Learned estimates of DFT results for real and hypothetical materials (not first-principles results)

We ran ML-DFT-r2SCAN on a neutral gallium vacancy defect in Mo3SOsGa (P4/mmm, No. 123) (Ga-rich) and found that its ΔEf is 2.04 eV. We ran ML-r2SCAN+U on Zr4Ni8SnPb3O24 (Ima2, No. 46) and found that its E_form is -1.96 eV atom⁻¹. When I on Te's site in GeTe (R3m) (in the growth that favours it most) is calculated with ML-r2SCAN+rVV10 with HSE06 band edges (remark: further charges may be stable), the midgap formation energy is 1.56 eV. We ran an ML model of an optimally tuned hybrid with spin-orbit coupling on PrMnGeO5 (P-1, No. 2) (remark: 4f levels left out) and found that its estimated band gap is 3.53 eV. We ran ML-r2SCAN+rVV10 with HSE06 band edges on a tin-on-hafnium antisite defect in HfSnSe3 (Pnma, No. 62) (in the growth that favours it most) (remark: further charges may be stable) and found that its midgap formation energy is 0.36 eV. We ran ML-r2SCAN+rVV10 on the interface between Os(0001) and SiC(11−20) (4H type) (remark: this method failed a lab check) and found that its ideal work of separation is 3.54 J/m2. When Ba6RuSn2 (P-62m, No. 189) is calculated with ML-DFT-r2SCAN, the estimated band gap is 0.00 eV. When I4/mmm Ca4Sb2O(001) on P-43m Cu3NbS4(110) is calculated with ML-r2SCAN+rVV10 with HSE06 band edges, the valence band offset Ev(Ca4Sb2O) − Ev(Cu3NbS4) is 1.66 eV. When the interface between Zr(0001) and Al2O3(11−20) (corundum type) is calculated with ML-r2SCAN+rVV10 (remark: this method failed a lab check), the ideal work of separation is 2.41 J/m2. We ran ML-r2SCAN+rVV10 on TiO(SO3) (P212121) and found that its shear modulus is 32.6 GPa. When a (10-12)-oriented Ho2O2S surface (P-3m1, No. 164) (from the bulk band edges) is calculated with ML-DFT-r2SCAN (remark: 4f levels left out), the E_vac − E_VBM is 5.49 eV. We ran ML-r2SCAN+U on Cd2FeAl3O8 (R-3m, No. 166) and found that its incompressibility is 186 GPa. We ran ML-r2SCAN+U on SbZn2FeO6 (R3, No. 146) (at 300 K) and found that its lattice thermal conductivity without isotope scattering is 5.5 W m-1 K-1. When a (110)-oriented Mo2TeSe3 surface (Cmce, No. 64) is calculated with ML-DFT-r2SCAN, the E_vac − E_VBM is 5.05 eV. When Al12InBi3C12 (C2/c) is calculated with ML-DFT-HSE06 (remark: without LO-TO splitting), the highest optical phonon frequency at Γ is 929 cm-1. When amorphous Ti0.9Y0.1O1.95 on Ge is calculated with ML-r2SCAN with hybrid band edges (remark: a learned potential made the glass; this method failed a lab check), the CBO (Ti0.9Y0.1O1.95 minus Ge) is 1.18 eV.